* Si–amorphous Al0.8Ge0.2O1.16N0.29 interface: ML-r²SCAN with hybrid band edges, after melting in r²SCAN (remark: this method failed a lab check) conduction band offset (barrier for electrons) 0.95 eV
* melt-quenched amorphous silicon titanium hafnium oxide (Si0.71Ti0.18Hf0.11O2): ML-r²SCAN+rVV10 (remark: a learned potential made the glass) Young's modulus E 68 GPa
* amorphous As38Y35Al23Sr4 oxynitride with 30% N: ML-DFT-r2SCAN (remark: a learned potential made the glass) estimated bandgap with tail states 2.97 eV
* ZnK6S4 in P6_3mc: ML-r²SCAN+rVV10 electron band mass 0.37 m_0
* Ag2VO8P2 in P2_1/c: ML-r²SCAN+U shear modulus G 25.1 GPa
* amorphous Mg67Si24Y9 oxynitride with 8% N: ML-DFT-r2SCAN (remark: a learned potential made the glass) E_form -2.81 eV per atom
* melt-quenched amorphous SiSrAlYOx (Si:Sr:Al:Y = 38:31:21:10): an ML model of a learned potential dens. 3.47 g/cm3
* CoCaBaSi6N10 in P4/nmm: ML-DFT-r2SCAN hole effective mass mp* 6.0 m_0
* TiGeAl in Imma, (112) surface plane: ML-DFT-r2SCAN workfunction 4.27 eV
* NiCoSnO4 in Imma: ML-DFT-HSE06 clamped-ion dielectric permittivity ε(∞) 4.10
* Hf6N in R-3, (0001) surface: ML-DFT-r2SCAN surface energy per unit area 2.13 J m-2
* Ru4Ag3Cr in P4/mmm: ML-DFT-r2SCAN ΔHf 0.24 eV per atom
* TaTe4I in P-1, substitutional Se impurity at the I site (Se_I): ML-DFT-HSE06 (remark: further charges may be stable) donor level (+1/0) above Ev 0.18 eV
* InSnBi in F-43m: ML-r²SCAN+rVV10 unscreened plasma frequency 5.05 eV
* ZrHfC in C2: ML-DFT-r2SCAN estimated band gap 0.00 eV
* Im-3m Mo(111) on Fd-3m CoCr2O4(100): ML-r²SCAN+rVV10 (remark: this method failed a lab check) work of separation 2.97 J m-2